Learned estimates of DFT results for known or invented materials:

ML-DFT-r2SCAN predicts that CoNbBaO6 (C2/c, monoclinic) has a bulk modulus of 94 GPa.
ML-r²SCAN+rVV10 predicts that Nb3ScSb2S6 (C2/m, monoclinic) has a predicted Eg of 0.0 eV.
ML-DFT-HSE06 gives Sr2ZnP2(-211) surface (P-1, triclinic) (from the bulk band edges) a VBM depth below vacuum of 3.5 eV.
ML-r²SCAN+rVV10 with HSE06 band edges predicts that the point defect Ti_Mo in molybdenum(IV) selenide (P63/mmc, hexagonal) (remark: further charges may be stable) has an ε(-/0) − Ev of 0.2 eV.
ML-DFT-r2SCAN predicts that CaLaAu2 (Fm-3m) has a bare plasma frequency ωpl of 5.3 eV.
ML-r²SCAN+rVV10 predicts that Pa2GeO6 (Cc) has a predicted Eg of 2.1 eV.
ML-r²SCAN+rVV10 gives Hf2GeO5(20-1) surface (C2/c, monoclinic) a VBM depth below vacuum of 6.0 eV.
ML-r²SCAN+rVV10 gives amorphous Sn71In22Ga7 oxide (remark: a learned potential made the glass) a tensile modulus of 125 GPa.